Surrogate-model predictions

| Crystal | Method | Remark | Work of separation [J/m²] |
|---|---|---|---|
| orthorhombic SrHfO3(010) on top of cubic Cu3TaSe4(100) | estimated r2SCAN+rVV10 | - | 1.1 |
| Pd(001)/LiNbO3(11−20) | estimated r2SCAN+rVV10 | this method failed a lab check: a work of adhesion's change between two substrates | 1 |
| hexagonal Ti(10-10) on top of cubic SrMg(100) | estimated r2SCAN+rVV10 | - | 2.3 |
| tetragonal Pd4Se(001) on top of rhombohedral BiAlO3(11-20) | estimated r2SCAN+rVV10 | this method failed a lab check: work of separation | 1.6 |
| cubic LuMg(110) on top of cubic Au(100) | estimated r2SCAN+rVV10 | - | 3.7 |
| hexagonal NbN(10-12) on top of tetragonal Ta2B(101) | estimated r2SCAN+rVV10 | - | 5 |
| Pm-3m SmRh(110) on P42/mnm CrO2(100) | estimated r2SCAN+rVV10 | - | 3.1 |
| Pmmn Ag3Sn(001) on Pbcn Mo2C(111) | estimated r2SCAN+rVV10 | - | 2.8 |
| cubic V(111) on top of hexagonal CaAgAs(10-10) | estimated r2SCAN+rVV10 | this method failed a lab check: work of separation | 3.2 |
| cubic TmTl(111) on top of tetragonal HfO2(100) | estimated r2SCAN+rVV10 | this method failed a lab check: work of separation | 1.7 |
| monoclinic Co2Al9(001) on top of cubic TiNiSn(110) | estimated r2SCAN+rVV10 | this method failed a lab check: work of separation | 3.1 |
| cubic TiW(110) [bcc (110)] on top of hexagonal Co(10-11) | estimated r2SCAN+rVV10 | - | 5.3 |
| cubic Ni3Si(100) on top of W(100) (Pm-3n) | estimated r2SCAN+rVV10 | - | 6.1 |
| hexagonal Tc(10-10) on top of cubic AlSb(100) | estimated r2SCAN+rVV10 | this method failed a lab check: work of separation | 3 |
| orthorhombic ZrSi(001) on top of rhombohedral Pt2Te3(0001) | estimated r2SCAN+rVV10 | - | 1.3 |
| hexagonal MoP(10-10) on top of orthorhombic InOF(011) | estimated r2SCAN+rVV10 | this method failed a lab check: work of separation | 0.9 |
| cubic Nb3Al2C(110) on top of cubic Co2FeSi(110) | estimated r2SCAN+rVV10 | - | 4.3 |
| Cu(111)/polar orthorhombic hafnia-structured HfO2(110) | estimated r2SCAN+rVV10 | this method failed a lab check: a work of adhesion's change between two substrates | 1.4 |
| cubic RuAl(110) on top of cubic Rh2P(111) | estimated r2SCAN+rVV10 | - | 3.2 |
| Fm-3m CeO2(111) on R-3c Ga2O3(0001) | estimated r2SCAN+rVV10 | - | 0.9 |
| cubic V3Sb(100) on top of cubic TmAu(100) | estimated r2SCAN+rVV10 | - | 3.3 |
| hexagonal MnSb(10-11) on top of tetragonal Ti5Se4(100) | estimated r2SCAN+rVV10 | - | 1.1 |
| cubic Na(110) on top of cubic ScPd3(110) | estimated r2SCAN+rVV10 | - | 1.8 |
| P213 CoSi(100) on Fd-3m TiW(100) [bcc (100)] | estimated r2SCAN+rVV10 | - | 4.6 |
| trigonal MgI2(0001) on top of rhombohedral Bi2Se3(0001) | estimated r2SCAN+rVV10 | - | 0.2 |
| orthorhombic Pd3Te2(110) on top of rhombohedral B6As(01-12) | estimated r2SCAN+rVV10 | this method failed a lab check: work of separation | 2.1 |
| cubic HfB12(110) on top of hexagonal Mg(0001) | estimated r2SCAN+rVV10 | - | 2.6 |
| hexagonal TiSe(10-10) on top of monoclinic TaSb2(001) | estimated r2SCAN+rVV10 | - | 1.7 |
| cubic LaCd(110) on top of cubic Mg2Ge(110) | estimated r2SCAN+rVV10 | this method failed a lab check: work of separation | 1.5 |
| orthorhombic RuB2(100) on top of orthorhombic Nb2B3(111) | estimated r2SCAN+rVV10 | - | 3.7 |
| hexagonal NiSb(0001) on top of orthorhombic Ca2SiO4(100) | estimated r2SCAN+rVV10 | this method failed a lab check: work of separation | 1.3 |
| rhombohedral PtCoO2(11-20) on top of tetragonal Sn(100) | estimated r2SCAN+rVV10 | - | 2 |